Estimated by a model fitted to DFT

Crystal & Case & Functional & Result \\
\hline
bulk 2H-WSe2 & mobile interstitial As in the -1 charge state & ML-predicted HSE06 & energy barrier for diffusion (excluding formation) 1.18 eV \\
MoS2 & Ba_int, q = +2, bulk 2H & ML-predicted r2SCAN & migration barrier 1.43 eV \\